Machine-learning estimates for possibly hypothetical materials (not simulated directly).

Calculations on BaRe2C2 (space group #139) with ML-r²SCAN yield a plasma frequency of 3.54 eV. With ML-r²SCAN, we obtain for Sc3CoC4 on top of BeTe(110) an interface energy of -0.09 J/m². With ML-HSE06, we obtain for the Hg vacancy (V_Hg) in Hg3GeO4 (space group #1) (remark: further charges may be stable) a transition level above valence band (+1/0) of 0.66 eV. With ML-r2SCAN with HSE06's shift, we obtain for Y25.6Si6.8Hf5.3O62.4 glass (remark: a learned potential made the glass; this method failed a lab check) a predicted Tauc gap of 5.65 eV.